Approximate values from a learned model for known or invented materials:

When the Sr$_{3}$Ti$_{2}$O$_{7}$(001)/rhombohedral Ga$_{2}$O$_{3}$(01$\bar{1}$2) interface is calculated with ML-r2SCAN+rVV10 with HSE06 band edges, the valence band step from Ga$_{2}$O$_{3}$ to Sr$_{3}$Ti$_{2}$O$_{7}$ is 0.18 eV.
When the LaS(100)/Nd$_{2}$O$_{2}$Se(01$\bar{1}$1) interface is calculated with ML-r2SCAN+rVV10 with HSE06 band edges (remark: this method failed a lab check; 4f levels left out), the Schottky barrier Φ$_{n}$ is 0.39 eV.
When Hf3In2Ga (space group P63/mmc) is calculated with ML-r²SCAN, the estimated E$_{g}$ is 0.00 eV.
We ran ML-r2SCAN+rVV10 on Ca$_{2}$SiO$_{4}$(100) on hexagonal MoTe$_{2}$(0001), coincidence cell 2 (remark: this method failed a lab check) and found that its work of separation per unit area is 0.34 J/m^2.
We ran ML-r2SCAN+rVV10 with HSE06 band edges on the TlInSe$_{2}$(211)/InSb(100) interface and found that its valence band step from InSb to TlInSe$_{2}$ is -0.68 eV.
When P-3m1 SrMg2Bi2(0001) on R-3m TlSbTe2(0001) is calculated with ML-r2SCAN+rVV10 with HSE06 band edges, the valence band step from TlSbTe$_{2}$ to SrMg$_{2}$Bi$_{2}$ is 0.48 eV.
We ran ML-r²SCAN on MgAl$_{2}$Zr$_{6}$N$_{9}$ (space group Pmn2$_{1}$) and found that its B$_{0}$ is 240 GPa.
When single-layer Bi$_{2}$Se$_{3}$ in contact with Y(0001) is calculated with ML-r2SCAN+rVV10 with HSE06 band edges (remark: this method failed a lab check), the Schottky barrier Φ$_{n}$ is -0.60 eV.
We ran ML-r2SCAN+rVV10 on Ac$_{4}$Se$_{2}$Te$_{2}$S (space group C2/m) (remark: without LO-TO splitting) and found that its highest Γ-point phonon frequency is 209 cm-1.
When sodium incorporated on the strontium sublattice (Na$_{Sr}$) in Sr$_{6}$CaZr(ScO$_{3}$)$_{6}$ (space group R$\bar{3}$) is calculated with ML-r2SCAN with HSE06 band edges (remark: further charges may be stable), the trap level E$_{t}$ − E$_{v}$ (0/-) is 0.91 eV.
We ran ML-r²SCAN on Ca$_{3}$Mg$_{9}$Si$_{6}$Pd$_{7}$Pt$_{5}$ (space group P4/mmm) and found that its unscreened plasma frequency is 3.88 eV.
When PbZrO3/SrHf0.75Ti0.25O3 on CaZrO3(001) is calculated with an ML model of a dielectric-dependent hybrid + SOC (remark: this method failed a lab check), the valence band step from SrHf$_{0.75}$Ti$_{0.25}$O$_{3}$ to PbZrO$_{3}$ is 1.19 eV.
When GdRuP (space group P6$_{3}$/mmc) is calculated with ML-HSE, the estimated E$_{g}$ is 0.00 eV.
We ran an ML model of the study of adsorption in HSE06+D4 (starting from r2SCAN's structures) on RhSb(10$\bar{1}$1) surface (space group P6$_{3}$/mmc) and found that its HSE06-D4 E$_{ad}$ of O is 1.51 eV.
We ran ML-r²SCAN on Sc$_{6}$InAl$_{3}$ (space group P2$_{1}$/m) and found that its B$_{0}$ is 74 GPa.
We ran ML-r2SCAN+rVV10 with HSE06 band edges on I41md TaP(001) on I-42m Cu2HgGeS4(001) (remark: this method failed a lab check) and found that its Schottky barrier Φ$_{n}$ is 0.51 eV.
When PaN(111) on NiS(11$\bar{2}$0), coincidence cell 3 is calculated with ML-r2SCAN+rVV10 (remark: this method failed a lab check), the work of separation per unit area is 4.15 J/m^2.
When the (0 1 1) surface of LuMg$_{2}$O$_{2}$(PO$_{4}$) (space group P$\bar{1}$) is calculated with ML-r²SCAN, the E$_{vac}$ − E$_{VBM}$ is 6.50 eV.
We ran ML-r²SCAN on Ti$_{2}$V$_{2}$CoC$_{2}$ (space group P2/m) and found that its B$_{0}$ is 202 GPa.
When chlorine incorporated on the tellurium sublattice (Cl$_{Te}$) in KNbTe$_{2}$ (space group P6$_{3}$/mmc) is calculated with ML-r2SCAN+rVV10 with HSE06 band edges (remark: further charges may be stable), the trap level E$_{t}$ − E$_{v}$ (+/0) is 0.72 eV.
When Ca$_{9}$Mn$_{2}$Pt$_{3}$Rh (space group P2$_{1}$/m) is calculated with ML-r2SCAN, quasi-harmonic to first order, the average linear CTE at 300 K (r2SCAN) is 14.1 10⁻⁶/K.
We ran ML-r²SCAN on a dilute V solute in Ru (space group P63/mmc) and found that its dissolution energy from the elemental solute is -0.66 eV.
We ran ML-r²SCAN on RbSr$_{2}$GaSe$_{4}$ (space group Pnma) (temperature: 300) and found that its isotope-pure κ$_{ph}$ at T = 300 K, averaged over directions (BTE, r2SCAN) is 0.65 W/m-K.
We ran ML-r²SCAN on the (121) surface of CoLuO3 (space group Pnma) and found that its E$_{vac}$ − E$_{VBM}$ is 5.62 eV.